Machine-learning estimates, not calculations

According to estimated r2SCAN+rVV10, a rutile CoF₂(100)/trigonal Tm₂O₂S(0001) stack has an ideal work of separation of 1 J/m².
At the estimated r2SCAN+rVV10 level, a tetragonal MoSi₂(101)/cubic YSe(100) stack shows an ideal work of separation of 2.2 J/m².